Output of a DFT surrogate for real and hypothetical materials (not simulated directly).

With ML-r2SCAN, we obtain for Hf3Pt2Pd in P4/mmm an absorptive part of the interband relative permittivity at 5 eV of 13.3.
With ML-r2SCAN, we obtain for SrCu3Ge2 in C2/m an absorptive part of the interband relative permittivity at 5 eV of 6.95.
Calculations on ordered CaMg0.5Zn0.5 in Amm2 with ML-r2SCAN yield an absorptive part of the interband relative permittivity at 5 eV of 2.99.
With ML-r2SCAN, we obtain for HfIr7 in Fm-3m an absorptive part of the interband relative permittivity at 5 eV of 10.4.
Calculations on Zr33Pd2Rh6N30 in Immm with ML-r2SCAN yield an absorptive part of the interband relative permittivity at 5 eV of 6.68.
With ML-r2SCAN, we obtain for In3NiAu2Zn3 in Ccce an absorptive part of the interband relative permittivity at 5 eV of 3.78.
With ML-r2SCAN, we obtain for ScNi4P2 in P4_2/mnm an absorptive part of the interband relative permittivity at 5 eV of 7.07.
With ML-r2SCAN, we obtain for Hf2Zr2C3 in C2/m an absorptive part of the interband relative permittivity at 5 eV of 8.6.
Calculations on ZrCu7Mg5 in Imm2 with ML-r2SCAN yield an absorptive part of the interband relative permittivity at 5 eV of 5.06.
With ML-r2SCAN, we obtain for YIrBi in P-4m2 an absorptive part of the interband relative permittivity at 5 eV of 11.2.
Calculations on Sr2FeZn3 in P-3c1 with ML-r2SCAN yield an absorptive part of the interband relative permittivity at 5 eV of 3.50.
Calculations on Pd6Au2Sn in C2/m with ML-r2SCAN yield an absorptive part of the interband relative permittivity at 5 eV of 5.44.
With ML-r2SCAN, we obtain for Y9V4Cu3Rh2 in R-3m an absorptive part of the interband relative permittivity at 5 eV of 6.84.
Calculations on BiSi3 in Fm-3m with ML-r2SCAN yield an absorptive part of the interband relative permittivity at 5 eV of 7.08.
Calculations on Y2MgGe5H2 in P4/mbm with ML-r2SCAN yield an absorptive part of the interband relative permittivity at 5 eV of 8.15.
Calculations on SrNi3Si in P4/nmm with ML-r2SCAN yield an absorptive part of the interband relative permittivity at 5 eV of 4.33.
With ML-r2SCAN, we obtain for BaLaIn5Au in Immm an absorptive part of the interband relative permittivity at 5 eV of 4.82.
With ML-r2SCAN, we obtain for Sc6C2Sb3 in I4/mmm an absorptive part of the interband relative permittivity at 5 eV of 9.6.
Calculations on SrIn8Ga11Pd8Au7 in P-42m with ML-r2SCAN yield an absorptive part of the interband relative permittivity at 5 eV of 5.07.
Calculations on Mg4Rh2InSi in P-6m2 with ML-r2SCAN yield an absorptive part of the interband relative permittivity at 5 eV of 6.70.
With ML-r2SCAN, we obtain for Ba3Zn3Mg2 in P4/mmm an absorptive part of the interband relative permittivity at 5 eV of 2.75.
Calculations on IrRh2As2 in I4/mmm with ML-r2SCAN yield an absorptive part of the interband relative permittivity at 5 eV of 9.9.
With ML-r2SCAN, we obtain for Mg2NiZn in Cmcm an absorptive part of the interband relative permittivity at 5 eV of 3.49.
With ML-r2SCAN, we obtain for Mg2Mn3InB4O2 in Amm2 an absorptive part of the interband relative permittivity at 5 eV of 6.34.
With ML-r2SCAN, we obtain for Ni13Si3 in Pm-3m an absorptive part of the interband relative permittivity at 5 eV of 6.98.
Calculations on IrZr2Bi in Fm-3m with ML-r2SCAN yield an absorptive part of the interband relative permittivity at 5 eV of 13.2.
Calculations on Sc3PdAl3Si2 in P-62m with ML-r2SCAN yield an absorptive part of the interband relative permittivity at 5 eV of 9.7.
Calculations on Sr2NiPdGa4 in Amm2 with ML-r2SCAN yield an absorptive part of the interband relative permittivity at 5 eV of 5.30.
With ML-r2SCAN, we obtain for Mg2Pd9Ni in P4/mmm an absorptive part of the interband relative permittivity at 5 eV of 5.08.
Calculations on Mn8Cu4NiPt3N4 in Amm2 with ML-r2SCAN yield an absorptive part of the interband relative permittivity at 5 eV of 7.60.
With ML-r2SCAN, we obtain for LaZnRu in Cmce an absorptive part of the interband relative permittivity at 5 eV of 6.99.
With ML-r2SCAN, we obtain for Sr12Ga3Bi in P4/mmm an absorptive part of the interband relative permittivity at 5 eV of 3.15.